Estimates for ideal, clean interfaces

Fm-3m YB12 (110) deposited on R-3 BiI3 (01-12) | estimated r2SCAN+rVV10 (remark: this method failed a lab check: work of separation) | work of separation: 1.2 J/m^2
Pm-3m ScAl3 (110) deposited on F-43m Li2AgSb (110) | estimated r2SCAN+rVV10 (remark: this method failed a lab check: work of separation) | work of separation: 1.5 J/m^2
P6_3/mmc Ti2AlN (0001) deposited on Pm-3m TaIr3 (110) | estimated r2SCAN+rVV10 | work of separation: 6 J/m^2
P4/mmm FeNi(101) on P63/mmc Sr(0001) | estimated r2SCAN+rVV10 | work of separation: 2.1 J/m^2
P6_3/mmc Ti2GaN (0001) deposited on Im-3m Mo (110) | estimated r2SCAN+rVV10 | work of separation: 5.7 J/m^2
Pm-3m ScAl3 (100) deposited on Pm-3m TiRu (100) | estimated r2SCAN+rVV10 | work of separation: 5 J/m^2
Im-3m V (110) deposited on Pnma BaCu2S2 (100) | estimated r2SCAN+rVV10 (remark: this method failed a lab check: work of separation) | work of separation: 3.4 J/m^2
P4/nmm SnO (001) deposited on R-3c InF3 (11-20) | estimated r2SCAN+rVV10 | work of separation: 0.7 J/m^2
P4/mmm CoPt(100) on Pm-3n Nb3Sn(110) | estimated r2SCAN+rVV10 | work of separation: 5 J/m^2
Im-3 IrP3 (100) deposited on Fm-3m BaO (100) | estimated r2SCAN+rVV10 | work of separation: 1.1 J/m^2
Fddd Sc2Te3 (001) deposited on F-43m ZnSe (110) | estimated r2SCAN+rVV10 | work of separation: 0.9 J/m^2
I4/mmm NbPd3 (112) deposited on Fm-3m SrCl2 (111) | estimated r2SCAN+rVV10 (remark: this method failed a lab check: work of separation) | work of separation: 0.7 J/m^2
Fm-3m Pb (100) deposited on Fm-3m Au (100) | estimated r2SCAN+rVV10 | work of separation: 1.8 J/m^2
Fd-3m YRh2 (111) deposited on R-3 CaSnO3 (01-12) | estimated r2SCAN+rVV10 (remark: this method failed a lab check: work of separation) | work of separation: 2.1 J/m^2
I4/mmm NbGa3 (001) deposited on Fd-3m LaPt2 (110) | estimated r2SCAN+rVV10 | work of separation: 2.8 J/m^2
I4_1/amd Mo2N (101) deposited on P6_3/mmc InGaO3 (0001) | estimated r2SCAN+rVV10 (remark: this method failed a lab check: work of separation) | work of separation: 2.6 J/m^2
Fm-3m ThN (100) deposited on Ibam Ti6Ge5 (010) | estimated r2SCAN+rVV10 | work of separation: 2.2 J/m^2
I41/amd BaCu2O2(001) on I4mm Pb2ZrTiO6(100) [perovskite (110)] | estimated r2SCAN+rVV10 | work of separation: 1.3 J/m^2
P6_3/mmc PtSb (10-10) deposited on P-3m1 SnS2 (0001) | estimated r2SCAN+rVV10 (remark: this method failed a lab check: work of separation) | work of separation: 0.3 J/m^2
Pm-3m YZn (110) deposited on Pnma P2O5 (100) | estimated r2SCAN+rVV10 (remark: this method failed a lab check: work of separation) | work of separation: 1 J/m^2
R-3m RbLaO2 (0001) deposited on Cmc2_1 Rb2S3 (110) | estimated r2SCAN+rVV10 | work of separation: 0.3 J/m^2
Pm-3m K3OI (100) deposited on Pca2_1 HfO2 (100) | estimated r2SCAN+rVV10 | work of separation: 2 J/m^2
I4/mmm TiH2(101) on Pm-3m HoHg(110) | estimated r2SCAN+rVV10 | work of separation: 1.9 J/m^2
Pnma IrGe (011) deposited on P-42_1c Pd4S (110) | estimated r2SCAN+rVV10 | work of separation: 3.1 J/m^2